Estimates for ideal, clean interfaces

compound	method	remark	result
LaTaO4 (001) (P2_1/c)/AlP (110) (F-43m)	surrogate r²SCAN+rVV10	-	ideal work of separation (W_sep) 1.51 J/m²
YGe (001) (Cmcm)/MoO2 (101) (P4_2/mnm)	surrogate r²SCAN+rVV10	-	ideal work of separation (W_sep) 2.1 J/m²
Tl(0001) on HfGeO4(001) (scheelite structure)	surrogate r²SCAN+rVV10	this method failed a lab check: a work of adhesion's change between two substrates	separation work 0.5 J/m²
Ni3N (0001) (P6_322)/Bi (01-15) (R-3m)	surrogate r²SCAN+rVV10	-	ideal work of separation (W_sep) 1.99 J/m²
BaNb4O6 (001) (P4/mmm)/PbClF (001) (P4/nmm)	surrogate r²SCAN+rVV10	this method failed a lab check: work of separation	ideal work of separation (W_sep) 0.76 J/m²
NbO (100) (Pm-3m)/Cu3Al (001) (Pmmn)	surrogate r²SCAN+rVV10	-	ideal work of separation (W_sep) 3.15 J/m²
Ru (0001) (P6_3/mmc)/TmIn3 (110) (Pm-3m)	surrogate r²SCAN+rVV10	-	ideal work of separation (W_sep) 3.01 J/m²
P63/mmc Ru(10-10) on Cmcm Hf3AlN(021)	surrogate r²SCAN+rVV10	-	ideal work of separation (W_sep) 5.31 J/m²
ZrRu (110) (Pm-3m)/Ca3WO6 (010) (P2_1/c)	surrogate r²SCAN+rVV10	this method failed a lab check: work of separation	ideal work of separation (W_sep) 2.24 J/m²
TaBO4 (100) (I4_1/amd)/AgBr (110) (Fm-3m)	surrogate r²SCAN+rVV10	-	ideal work of separation (W_sep) 1.09 J/m²
P42/mnm Ti2N(111) on Pm-3m LaMg(100)	surrogate r²SCAN+rVV10	-	ideal work of separation (W_sep) 2.19 J/m²
I4/mcm Ni2B(110) on P42/nmc ZrO2(100)	surrogate r²SCAN+rVV10	this method failed a lab check: work of separation	ideal work of separation (W_sep) 1.98 J/m²
Hf5Al3N (0001) (P6_3/mcm)/Y2BiO2 (101) (I4/mmm)	surrogate r²SCAN+rVV10	-	ideal work of separation (W_sep) 2.48 J/m²
Fm-3m PtIn2(110) on P63/mcm Ti5Si3(10-10)	surrogate r²SCAN+rVV10	-	ideal work of separation (W_sep) 3 J/m²
CsGeI3 (11-20) (R3m)/TlBiS2 (10-14) (R-3m)	surrogate r²SCAN+rVV10	-	ideal work of separation (W_sep) 0.23 J/m²
Fe (110) (Im-3m)/Ta5B6 (010) (Cmmm)	surrogate r²SCAN+rVV10	-	ideal work of separation (W_sep) 6.58 J/m²
Pd4S (110) (P-42_1c)/FeNi (001) (P4/mmm)	surrogate r²SCAN+rVV10	-	ideal work of separation (W_sep) 3.76 J/m²
Fm-3m K2PtCl6(110) on I-42d AgInSe2(101)	surrogate r²SCAN+rVV10	-	ideal work of separation (W_sep) 0.21 J/m²
Pb(001) on Ti-ended Ti2AlN(0001) (211 MAX structure)	surrogate r²SCAN+rVV10	this method has passed no lab check, and failed one on pairs that react	separation work 2.64 J/m²
F-43m CdSe(111)A on P63/mmc MnTe(0001)	surrogate r²SCAN+rVV10	-	ideal work of separation (W_sep) 1.08 J/m²
Ni2B (101) (I4/mcm)/Hf3Ge2 (111) (P4/mbm)	surrogate r²SCAN+rVV10	-	ideal work of separation (W_sep) 4.31 J/m²
K2S3 (010) (Cmc2_1)/NiSi3P4 (100) (I-42m)	surrogate r²SCAN+rVV10	-	ideal work of separation (W_sep) 0.97 J/m²
Ag (100) (Fm-3m)/YB2 (10-10) (P6/mmm)	surrogate r²SCAN+rVV10	-	ideal work of separation (W_sep) 2.52 J/m²
Fd-3m ZrW2(100) on Fm-3m CdO(100)	surrogate r²SCAN+rVV10	this method failed a lab check: work of separation	ideal work of separation (W_sep) 3.19 J/m²
Pt2Ge (10-10) (P-62m)/Co (100) (Fm-3m)	surrogate r²SCAN+rVV10	-	ideal work of separation (W_sep) 4.1 J/m²
LaS (100) (Fm-3m)/Ag (110) (Fm-3m)	surrogate r²SCAN+rVV10	-	ideal work of separation (W_sep) 1.43 J/m²
Fm-3m Ca(100) on P63/mmc MoS2(0001)	surrogate r²SCAN+rVV10	this method failed a lab check: work of separation	ideal work of separation (W_sep) 1.38 J/m²
TiTc (111) (Pm-3m)/Nd (0001) (P6_3/mmc)	surrogate r²SCAN+rVV10	-	ideal work of separation (W_sep) 3.52 J/m²
Ni (111)/berlinite-type GaPO4 (01−12) stack	surrogate r²SCAN+rVV10	this method failed a lab check: a work of adhesion's change between two substrates	separation work 1.16 J/m²
CoPt (100) (P4/mmm)/ZrOS (100) (P2_13)	surrogate r²SCAN+rVV10	this method failed a lab check: work of separation	ideal work of separation (W_sep) 2.29 J/m²
Bi (01-12) (R-3m)/CaSnO3 (10-14) (R-3)	surrogate r²SCAN+rVV10	this method failed a lab check: work of separation	ideal work of separation (W_sep) 0.48 J/m²
Co2MnSi (111) (Fm-3m)/MoTe2 (0001) (P6_3/mmc)	surrogate r²SCAN+rVV10	this method failed a lab check: work of separation	ideal work of separation (W_sep) 1.48 J/m²